Machine-learning estimates, not calculations

With surrogate DFT-HSE06, we obtain for interstitial Be paired with a Si dopant on an Al site in 2H-aluminium nitride a pair binding energy for Si_Al⁺ + Be_i⁰ ⇌ (Si_Al–Be_i)⁺ (energy released on pairing) of 0.31 eV. With ML-predicted DFT-HSE06, we obtain for Sc on Hf's site next to Si on O's site in HfZrO4 [Pc] (an ordered alloy) a pair binding energy for Sc_Hf⁻ + Si_O⁶⁺ ⇌ (Sc_Hf–Si_O)⁵⁺ (energy released on pairing) of 1.85 eV. Calculations on interstitial H paired with a Lu dopant on a Zn site in B4 zinc monoxide with ML-DFT-HSE06 yield a pair binding energy for neutral defects (energy released on pairing) of -0.27 eV. Calculations on In on Hf's site next to Nb on Hf's site in monoclinic HfO2 [P21/c] with surrogate DFT-HSE06 (remark: shallow levels aren't counted) yield a trap level E_t − E_v (0/−) of 4.02 eV.